Surrogate-model predictions

compound & space group & case & method & result \\
\hline
HfZrO$_{4}$ (hafnium zirconate) & Pc & complex formed by a substitutional Cd impurity at the Hf site and a substitutional Y impurity at the Zr site, an ordered alloy & surrogate DFT-HSE06 & binding energy (positive if they attract) (Fermi level at the host's own trapped hole's level) 0.57 eV \\
4H-SiC & P63mc & As on C's site next to interstitial Be & surrogate DFT-HSE06 & binding energy (positive if they attract) (As_C(+1) + Be_i(0) → As_C–Be_i(+1)) 0.33 eV \\
alpha-quartz silicon dioxide & P3$_{2}$21 & complex formed by a substitutional Ga impurity at the Si site and a substitutional Zn impurity at the Si site & ML-DFT-HSE06 & binding energy (positive if they attract) (Ga_Si(0) + Zn_Si(+1) → Ga_Si–Zn_Si(+1)) 1.12 eV \\
monoclinic HfO2 & P21/c & Cd on Hf's site next to interstitial F & ML-DFT-HSE06 & binding energy (positive if they attract) (between neutral defects) 1.12 eV \\
diamond cubic elemental silicon & Fd-3m & complex formed by Li on a lattice site and O at an interstitial site & estimated DFT-HSE06 & binding energy (positive if they attract) (Li_Si(0) + O_i(0) → Li_Si–O_i(0)) 1.33 eV \\
monoclinic gallia & - & complex formed by a substitutional Ti impurity at the Ga site and a substitutional Ti impurity at the Ga site & ML-estimated DFT-HSE06 & binding energy (positive if they attract) (Ti_Ga(+1) + Ti_Ga(+1) → Ti_Ga–Ti_Ga(+2)) -0.31 eV \\
wurtzite AlN & P63mc & Li on Al's site next to Mn on Al's site & ML-DFT-HSE06 & binding energy (positive if they attract) (Li_Al(0) + Mn_Al(+2) → Li_Al–Mn_Al(+2)) 0.47 eV \\
alpha-aluminium oxide & R-3c & complex formed by a substitutional Sn impurity at the Al site and H at an interstitial site & ML-predicted DFT-HSE06 & binding energy (positive if they attract) (Sn_Al(0) + H_i(-1) → Sn_Al–H_i(-1)) 1.2 eV \\